Estimates from a network trained on simulations for known or invented materials (not simulated directly).

formula & symmetry & functional & electron band mass [mₑ] \\
\hline
La3As2O7Br & P42/mnm, tetragonal & ML-r²SCAN & 1.34 \\
KCuSeS2O5 & C2/c & ML-r²SCAN & 2.55 \\
Co2La2Te2Se3O9 & P312, trigonal & ML-r²SCAN & 2.77 \\
GeNd2S4 & Pnma & ML-r²SCAN & 0.80 \\
Ni8La15SrO32 & P1, triclinic & ML-r2SCAN+U & 3.9 \\
K3Ir2H9 & P63/mmc & ML-r²SCAN & 1.15 \\
C15H24CrN3 & R3 & ML-r2SCAN+rVV10 & 17.0 \\
SnCa2O2S2 & C2/m, monoclinic & ML-r²SCAN & 0.69 \\
TaTiAcO6 & C2, monoclinic & ML-r²SCAN & 6.9 \\
CoCrSr2O6 & C2/m, monoclinic & ML-r2SCAN+U & 1.80 \\
Rb2Ga2Te3 & C2/m & ML-r2SCAN+rVV10 & 0.34 \\
V2Ba3SiGeO11 & Cc, monoclinic & ML-r²SCAN & 9.8 \\
ZnSr4O5 & C2/m, monoclinic & ML-r²SCAN & 0.41 \\
ScGeSbO6 & P-31c & ML-r²SCAN & 0.85 \\
YMg3GaMo3O12 & Pmma & ML-r2SCAN+U & 3.5 \\
WCaBaH7 & P21/c, monoclinic & ML-r2SCAN+U & 1.52 \\
In3ScF6 & I4/m, tetragonal & ML-r²SCAN & 0.60 \\
Hf7GdHO15 & P1, triclinic & ML-r²SCAN & 10.2 \\
ZnCdNa2As2 & Ibam, orthorhombic & ML-r2SCAN+rVV10 & 0.117 \\
Li3EuC3O9 & Ama2, orthorhombic & ML-r²SCAN & 19.2 \\
K2SeO2F4 & I4/m, tetragonal & ML-r²SCAN & 0.99 \\
HgBaRbAs & F-43m, cubic & ML-r2SCAN+rVV10 & 0.29 \\
ScNa3Si2O7 & P63/m, hexagonal & ML-r²SCAN & 0.58 \\
LiVSeO6 & P-31c & ML-r²SCAN & 1.08 \\
In4MnBeS8 & P-4, tetragonal & ML-r2SCAN+rVV10 & 0.30 \\
W6Mo3K4O26 & C2221, orthorhombic & ML-r2SCAN+U & 2.52 \\
ScK3Br6 & R-3, rhombohedral & ML-r2SCAN+rVV10 & 17.9 \\
Tl2SbPO4 & Cm & ML-r²SCAN & 0.51 \\
AlScBiTe3 & P-3m1, trigonal & ML-r²SCAN & 0.56 \\
C14H15Br2NS & P-1, triclinic & ML-r2SCAN+rVV10 & 5.4 \\
BiLaSrBaO6 & P222, orthorhombic & ML-r²SCAN & 0.69 \\
BaY2MnS5 & I4/mcm & ML-r2SCAN+rVV10 & 0.58 \\